Surrogate-model predictions

Task: estimate the ML-predicted r2SCAN+rVV10 result for a film of LaCuO3(01-12) [R-3c] on Pt(100) [Fm-3m].
Answer: interface separation energy 3.07 J/m^2

Q: What does ML-predicted r2SCAN+rVV10 give for a film of W(100) [Im-3m] on Ti3SiC2(0001) [P63/mmc]?
A: The interface separation energy is 5.75 J/m^2.

Task: estimate the ML-predicted r2SCAN+rVV10 result for a film of NdHg(110) [Pm-3m] on La2TiO5(001) [Pnma] (remark: this method failed a lab check: work of separation).
Answer: interface separation energy 1.96 J/m^2

Task: estimate the ML-predicted r2SCAN+rVV10 result for a film of TiSi(210) [Pnma] on W(110) [Im-3m].
Answer: interface separation energy 4.15 J/m^2

Q: What does ML-predicted r2SCAN+rVV10 give for a film of Hf3Al3C5(0001) [P63/mmc] on TiAl(001) [P4/mmm]?
A: The interface separation energy is 3.82 J/m^2.

Q: What does ML-predicted r2SCAN+rVV10 give for TaB(111) covered by Ni(001) (remark: this method has passed no lab check, and failed one on pairs that react)?
A: The work of interfacial separation per unit area is 4.68 J/m^2.

Q: What does ML-predicted r2SCAN+rVV10 give for a film of Au(111) [Fm-3m] on Fe3Al(100) [Fm-3m]?
A: The interface separation energy is 3.37 J/m^2.

Q: What does ML-predicted r2SCAN+rVV10 give for a film of SrSe(100) [Fm-3m] on CsCuO(100) [Cmcm]?
A: The interface separation energy is 0.56 J/m^2.

Q: What does ML-predicted r2SCAN+rVV10 give for P63/mmc Pt2B(10-10) on P63/mmc Ti2GaN(0001)?
A: The interface separation energy is 5.57 J/m^2.

Task: estimate the ML-predicted r2SCAN+rVV10 result for a film of PdCu3(110) [Pm-3m] on Mn2Au(001) [I4/mmm].
Answer: interface separation energy 3.09 J/m^2

Task: estimate the ML-predicted r2SCAN+rVV10 result for a film of TiSi2(001) [Cmcm] on MoO2(001) [P42/mnm].
Answer: interface separation energy 2.16 J/m^2

Q: What does ML-predicted r2SCAN+rVV10 give for IrO2(110) covered by Os(0001) (remark: this method has passed no lab check, and failed one on pairs that react)?
A: The work of interfacial separation per unit area is 2.65 J/m^2.

Task: estimate the ML-predicted r2SCAN+rVV10 result for a film of Ta4N5(100) [I4/m] on BaHCl(001) [P4/nmm] (remark: this method failed a lab check: work of separation).
Answer: interface separation energy 0.69 J/m^2

Q: What does ML-predicted r2SCAN+rVV10 give for a film of RuB2(100) [Pmmn] on Li3Sb(111) [Fm-3m] (remark: this method failed a lab check: work of separation)?
A: The interface separation energy is 1.67 J/m^2.

Q: What does ML-predicted r2SCAN+rVV10 give for a film of AgGaSe2(101) [I-42d] on LaNbO4(22-1) [C2/c]?
A: The interface separation energy is 0.65 J/m^2.

Task: estimate the ML-predicted r2SCAN+rVV10 result for a film of Zr3Si(100) [P42/n] on LaMg3(110) [Fm-3m].
Answer: interface separation energy 2.3 J/m^2

Q: What does ML-predicted r2SCAN+rVV10 give for a film of TbZn(110) [Pm-3m] on Ti2Se(100) [Pnnm]?
A: The interface separation energy is 2.69 J/m^2.

Task: estimate the ML-predicted r2SCAN+rVV10 result for Cmcm Nb2B3(010) on P4/mmm TiAlN2(001) [rock salt (100)].
Answer: interface separation energy 2.88 J/m^2

Task: estimate the ML-predicted r2SCAN+rVV10 result for Fm-3m ThSe(100) on Fm-3m BaSe(100) (remark: this method failed a lab check: work of separation).
Answer: interface separation energy 0.38 J/m^2

Q: What does ML-predicted r2SCAN+rVV10 give for a film of Sm2O2S(01-11) [P-3m1] on MnSe(100) [Fm-3m]?
A: The interface separation energy is 1 J/m^2.

Q: What does ML-predicted r2SCAN+rVV10 give for a film of K(110) [Im-3m] on Ag2BaS2(0001) [P-3m1] (remark: this method failed a lab check: work of separation)?
A: The interface separation energy is 0.48 J/m^2.

Task: estimate the ML-predicted r2SCAN+rVV10 result for a film of Nb3S4(10-10) [P63/m] on V(100) [Im-3m].
Answer: interface separation energy 2.79 J/m^2

Q: What does ML-predicted r2SCAN+rVV10 give for a film of CoAl(110) [Pm-3m] on AgCu2PS4(110) [Pmn21] (remark: this method failed a lab check: work of separation)?
A: The interface separation energy is 1.42 J/m^2.

Q: What does ML-predicted r2SCAN+rVV10 give for a film of YGe3(001) [Cmcm] on Nb2C(011) [Pnma]?
A: The interface separation energy is 2.66 J/m^2.